# Surrogate-model predictions for known or invented materials (not first-principles results)

Within ML-r2SCAN meta-GGA, the ZrOs–CdS (0001) interface is found to have an interfacial energy of -0.09 J/m^2.
Within ML-r2SCAN meta-GGA, the PdAs2–BAs (110) interface is found to have an interfacial energy of 1.51 J/m^2.
the Hf–GaAs (001) interface was studied in ML-r2SCAN meta-GGA, where its interfacial energy equals -0.71 J/m^2.
Within ML-r2SCAN meta-GGA, YAg on 3C-SiC(001) is found to have an interfacial energy of 1.37 J/m^2.
the TaN–ZnTe (110) interface was studied in ML-r2SCAN meta-GGA, where its interfacial energy equals -0.23 J/m^2.
the ZrSi2–AlGaN2 (10-10) interface was studied in ML-r2SCAN meta-GGA, where its interfacial energy equals 0.87 J/m^2.
Within ML-r2SCAN meta-GGA, RhPb on Ge(111) is found to have an interfacial energy of 0.05 J/m^2.
Within ML-r2SCAN meta-GGA, the Sc2Pt–AlGaSb2 (110) interface is found to have an interfacial energy of 0.02 J/m^2.